{"formula": "monoclinic Ba5Sr4La3Cr4Cu2", "sg": "C2/m, no. 12", "xc": "ML-DFT (r2SCAN)", "longitudinal acoustic velocity [km/s]": 2.6}
{"formula": "rhombohedral K2CeRh2O6", "sg": "R-3m, no. 166", "xc": "ML-r2SCAN+U shifted to the HSE06 gap", "birefringence at a wavelength of 589 nm": 0.6}
{"formula": "Ge3SiO8", "sg": "P3221", "case": "(10-10) surface, from the bulk band edges", "xc": "ML-hybrid DFT (HSE06)", "EA [eV]": 4.1}
{"formula": "tetragonal HgSbO3", "sg": "P41212, no. 92", "xc": "ML-r2SCAN+U", "estimated band-gap deformation potential dE_g/d ln V [eV]": -3.7}
{"formula": "cubic CaTl2PdF6", "sg": "Fm-3m, no. 225", "xc": "ML-r2SCAN+U", "lattice vibrational free energy at 1000 K [meV atom⁻¹]": -424}
{"formula": "LaIn2Rh4Al", "sg": "R-3m", "xc": "ML-DFT (r2SCAN)", "absorptive part of the interband relative permittivity at 2 eV": 19}
{"formula": "orthorhombic Eu2In", "sg": "Pnma, no. 62", "xc": "ML-DFT (r2SCAN)", "elastic tensor component C44 [GPa]": 18}
{"formula": "GaP/Al0.3125Ga0.6875As0.75Sb0.25 interface grown on GaAs(001)", "xc": "ML-HSE06 + spin-orbit coupling", "estimated band gap Eg of GaP [eV]": 1.6}
{"formula": "orthorhombic SrV13Ga4CoSi2", "sg": "Cmm2, no. 35", "xc": "ML-DFT (r2SCAN)", "DOS(EF) [per eV per atom]": 0.7}
{"formula": "Ca7LaMg2Zn2", "sg": "C2/m", "xc": "ML-DFT (r2SCAN)", "optical absorption per unit volume of a small spherical particle in water between 400 and 700 nm [μm²/μm³]": 44}
{"formula": "monoclinic Sr2MnZrO6", "sg": "C2/c, no. 15", "xc": "ML-r2SCAN+U", "spacing of the two lowest conduction bands in the spin channel of the CBM [eV]": 0.0}
{"formula": "Y2CuAu2", "sg": "C2/m", "xc": "ML-DFT (r2SCAN)", "fraction of incident sunlight absorbed by an opaque specimen [%]": 37}